Mg$_{2}$TiAlCu$_{2}$Sn$_{2}$ (space group F$\bar{4}$3m) | ML-r2SCAN meta-GGA | electronic density of states N(E$_{F}$) with SO coupling 0.314 per eV per atom
Y$_{14}$ScZn$_{7}$In$_{15}$Cu$_{14}$Pt$_{4}$ (space group C2/m) | ML-r2SCAN meta-GGA | electronic density of states N(E$_{F}$) with SO coupling 0.459 per eV per atom